Machine-learning estimates, not calculations

We ran surrogate HSE06 on a Sr_B-H_i pair in h-boron nitride (remark: shallow levels aren't counted) and found that its (0/−1) defect level above the top of the valence band is 4.53 eV.
We ran ML-predicted HSE06 on Ga_i diffusion in Al2O3 (aluminum oxide) (space group C2/m, No. 12) (θ-phase, q=-1) and found that its migration barrier is 0.48 eV.
We ran estimated HSE06 on C on O's site next to Fe on Ga's site in beta-Ga2O3 (space group C2/m) and found that its complex binding energy (neutral pair from neutral constituents, positive = bound) is 0.02 eV.
We ran estimated r²SCAN on vacancy-mediated lanthanum diffusion on the carbon sublattice in SiC (silicon carbide) (space group P63mc, No. 186) (4H, q=+3) and found that its migration barrier is 5.54 eV.
We ran ML-predicted HSE06 on a Fe_Mo-O_S pair in 2H-molybdenum disulphide and found that its complex binding energy (neutral pair from neutral constituents, positive = bound) is 0.01 eV.
When a Fe_Mg-K_i pair in MgO (magnesium oxide) (space group Fm-3m, No. 225) is calculated with ML-predicted HSE06, the complex binding energy (Fe_Mg^+1 + K_i^+1 -> (Fe_Mg-K_i)^+2, positive = bound) is -0.35 eV.
We ran ML-HSE06 on Al_i diffusion in ZnTe (zinc telluride) (space group F-43m, No. 216) (zinc-blende, q=0) and found that its migration barrier is 0.84 eV.
We ran ML-predicted HSE06 on Ag_i diffusion in ordered Hf0.5Zr0.5O2 (space group Pc, No. 7) (ordered ferroelectric, q=0) and found that its migration barrier is 1.14 eV.
We ran estimated HSE06 on Ca on Hf's site next to P on O's site in monoclinic HfO2 (space group P21/c) and found that its complex binding energy (neutral pair from neutral constituents, positive = bound) is 4.13 eV.
When a Hf_Ga-Mn_Ga pair in hexagonal gallium nitride is calculated with ML-HSE06, the complex binding energy (neutral pair from neutral constituents, positive = bound) is 2.22 eV.
When vacancy-mediated tantalum diffusion on the gallium sublattice in GaAs (gallium arsenide) (space group F-43m, No. 216) (zinc-blende, q=-2) is calculated with ML-HSE06, the migration barrier is 2.05 eV.
We ran estimated HSE06 on a P_Ge-Zn_Ge pair in alpha-quartz germania (remark: shallow levels aren't counted) and found that its (+1/0) defect level above the top of the valence band is 1.39 eV.
We ran surrogate HSE06 on a F_O-Se_O pair in rutile titanium dioxide (space group P42/mnm, No. 136) and found that its complex binding energy (neutral pair from neutral constituents, positive = bound) is 0.07 eV.
When a P_Si-Be_i pair in c-silicon is calculated with ML-HSE06, the complex binding energy (P_Si^+1 + Be_i^0 -> (P_Si-Be_i)^+1, positive = bound) is 0.28 eV.
We ran ML-estimated HSE06 on Ge on La's site next to Zn on La's site in hexagonal La2O3 (space group P-3m1) and found that its complex binding energy (neutral pair from neutral constituents, positive = bound) is 3.66 eV.
We ran surrogate HSE06 on a Sb_Si-Y_Si pair in alpha-quartz silica and found that its complex binding energy (Sb_Si^-1 + Y_Si^-1 -> (Sb_Si-Y_Si)^-2, positive = bound) is -0.37 eV.
We ran ML-estimated HSE06 on a K_Ge-Na_i pair in diamond-cubic germanium (space group Fd-3m, No. 227) (remark: shallow levels aren't counted) and found that its (+1/0) defect level above the top of the valence band is 0.07 eV.
We ran ML-predicted HSE06 on a Mg_Ga-Li_i pair in CuAu-type In0.5Ga0.5As (ordered arrangement of the alloy atoms) and found that its complex binding energy (neutral pair from neutral constituents, positive = bound) is 0.98 eV.
We ran ML-predicted HSE06 on S_i diffusion in CdTe (cadmium telluride) (space group F-43m, No. 216) (zinc-blende, q=-2) and found that its migration barrier is 1.09 eV.
When Ge on In's site next to S on O's site in bixbyite In2O3 (space group Ia-3) is calculated with ML-HSE06 (remark: shallow levels aren't counted), the (+3/+1) defect level above the top of the valence band is 1.32 eV.
We ran ML-HSE06 on a Zr_Si-H_i pair in beta-silicon nitride and found that its complex binding energy (p-type limit, EF = Ev, positive = bound) is 0.31 eV.
We ran surrogate HSE06 on a Hf_Zr-Cl_i pair in monoclinic zirconium dioxide (space group P21/c, No. 14) and found that its complex binding energy (Fermi level at the host's own trapped hole's level, positive = bound) is 0.05 eV.
We ran surrogate HSE06 on a Hf_C-S_C pair in cubic diamond (carbon) and found that its complex binding energy (p-type limit, EF = Ev, positive = bound) is -0.3 eV.
When a Cl_i-Co_i pair in zinc-blende ZnS (space group F-43m, No. 216) is calculated with surrogate HSE06, the complex binding energy (p-type limit, EF = Ev, positive = bound) is -0.54 eV.